A fitted model's guesses for possibly hypothetical materials.

formula; symmetry; functional; remark; predicted band gap [eV]
orthorhombic Zn2InPS2; Cmc2_1, No. 36; ML-r2SCAN+rVV10; -; 1.95
Co3AlN2; I4mm; ML-r2SCAN meta-GGA; -; 0.00
monoclinic Tm6Ta5C11; P2/m, No. 10; ML-r2SCAN meta-GGA; 4f levels left out; 0.00
rhombohedral Ca3MgCd20O24; R3, No. 146; ML-r2SCAN+rVV10; -; 0.69